Estimates, from a fitted model

Columns: ML-estimated Debye temperature θ_D [K]; ML-estimated formation enthalpy [eV/atom]; ML-estimated thermal conductivity [W/(m K)]; ML-estimated Young's modulus [gigapascals]; ML-estimated compression modulus [gigapascals]
SrAl0.5Ga0.5Ge: 281, -0.56, 11.9, 86, 51
InGeO3: 406, -1.83, 17.0, 129, 130
CeGe3Mo: 264, -0.57, 3.21, 151, 100
I4/mmm Fe2CaSb2: 214, -0.38, 2.42, 54, 55
Sn3Ru: 251, -0.18, 6.8, 112, 100
Zr1.6Ni2Sn1.4: 354, -0.65, 10.8, 183, 140
Ir3Ga2Ce: 310, -0.70, 14.0, 223, 190
CuBaSb: 250, -0.75, 2.58, 76, 49
Sr3In2Si3O12: 525, -3.02, 3.38, 176, 130
Sr2Fe0.1Ni0.9TeO6: 394, -2.27, 2.91, 134, 140
Ba2SO: 223, -2.63, 2.14, 69, 54
CaSi2Ir2: 344, -0.92, 38.1, 219, 150
Bi2Nb2MgO9: 374, -2.37, 1.29, 135, 100
Ge0.88Ni0.12Te: 215, -0.19, 1.12, 58, 41
Sr3Ru2Si3O12: 505, -2.77, 3.91, 167, 130
Bi2Ba: 142, -0.76, 6.3, 44.6, 37
Ba(PO2)2: 288, -2.62, 2.47, 48.3, 34
Ta0.85Sc0.15Fe1.23Te3: 184, -0.39, 1.38, 54, 37
Ag3Si14: 414, 0.08, 12.6, 108, 100
Ni1.98Pd0.02H10C12S2O11: 319, -0.60, 2.19, 29.4, 20
Ag2ZrTe3: 154, -0.57, 0.52, 42.6, 37
Co0.17Ni0.83Sb3: 255, -0.15, 14.4, 113, 90
ordered Mg0.5Zn4.5Co: 349, -0.15, 33.0, 136, 100
Pnma CsCuHfS3: 221, -1.47, 0.88, 62, 42